These notes report only estimates from a machine-learned model of what the named methods would give, not calculations or measurements. Some random noise has been added.

The estimated HSE number for the E<sub>bind</sub> (neutral defects, positive if bound) of the Ba<sub>Ge</sub>-Ag<sub>Ge</sub> associate in α-Ge is 1.7 eV.
Q: What is the estimated r²SCAN segregation energy per atom (most stable interface position minus a position inside the semiconductor) for Zn occupying one Si site at the interface of silicon(001) with an overlayer of amorphous Al0.6Ti0.4O1.7 (remark: an idealized interface; a learned potential made the glass)? A: about 0.0 eV.
Within the estimated HSE approximation, the E_bind (positive if bound) for neutral pair from neutral constituents for the complex formed by substitutional Mg and substitutional Sn (Mg_Ge–Sn_Ge) in α-Ge takes the value 0.0 eV.
For the Sb-on-W substitution and the F adatom in adjacent positions in the single-layer tungsten disulfide lattice, estimated HSE gives the association energy (energy released on pairing, with all species neutral) as 0.8 eV.
Estimated HSE puts the E_bind (isolated defects minus complex) for neutral defects for a cobalt interstitial defect neighboring oxygen-site carbon in monoclinic Ga₂O₃ at 3.0 eV.
The relaxed work of separation (cost per unit area of detaching the film, with the impurity on the more favourable face) obtained with estimated r2SCAN+rVV10 for the ruthenium(0001)/B-ended scandium diboride (11-21) junction incorporating 4.8e14 atoms/cm² of Cl (remark: this method has passed no lab check, and failed one on pairs that react) is 1.2 J/m2.
Based on estimated r²SCAN, the segregation energy per atom (most stable interface position minus a position inside the semiconductor) for S on a host lattice site at the interface of silicon(110) with an overlayer of TiPt3 (remark: an idealized interface) is estimated at about -2.2 eV.
We report the estimated r2SCAN+rVV10 relaxed film-substrate work of separation for the chromium(110)-on-rock salt-structured tantalum nitride (001) interface carrying F at 12.1 atoms per nm² (remark: this method has passed no lab check, and failed one on pairs that react) as about 1.2 J/m2.
Using estimated r2SCAN+rVV10, we find that the interfacial work of separation for the gold(111)/titanium monosilicide (001) interface with C at an areal density of 10.6 nm^-2 (remark: this method has passed no lab check, and failed one on pairs that react) is 0.9 J/m2.
The binding energy (positive if they attract) (between neutral defects) that estimated HSE assigns to O on Ge's site next to Zr on Ge's site in zinc-blende SiGe (F-43m, an ordered alloy) is about 1.6 eV.
According to estimated HSE, the binding energy (positive if they attract) (between neutral defects) for the Se–Mo complex (Se_{O}–Mo_{i}) in rutile SnO2 equals 0.50 eV.
The predicted binding energy (positive if they attract) (between neutral defects) for an O–Co defect pair (O<sub>N</sub>–Co<sub>Al</sub>) in 2H-AlN, using estimated HSE, is 1.34 eV.
Question: For O at an interstitial site at the boundary between silicon(001) and a film of amorphous Al0.6Nd0.4O1.5 (remark: an idealized interface; a learned potential made the glass), what is the interfacial segregation energy in estimated r²SCAN? Answer: about -1.6 eV.
The entry for one Ag atom in an interstitial position attached to a vacancy whose nearest neighbours include four Sb in Ge records the estimated HSE attachment energy (one extra neutral interstitial joining a neutral cluster, positive if bound) as 2.1 eV.
Next is Mg on Ge's site next to Si on Ge's site in diamond-cubic Ge (Fd-3m), where estimated HSE puts the E_bind (isolated defects minus complex) for neutral defects at 0.4 eV.
Turning to B on Si's site next to interstitial S in zinc-blende SiGe (F-43m, an ordered alloy), the estimated HSE association energy for neutral pair from neutral constituents (isolated defects minus complex) amounts to 0.5 eV.
Evaluating the relaxed work of separation (impurity left on the energetically preferred surface) for tin(100)/rhenium diboride (11-20) with 12.5 S atoms per square nanometre between film and substrate (remark: this method has passed no lab check, and failed one on pairs that react) with estimated r2SCAN+rVV10 gives about 0.5 J/m2.
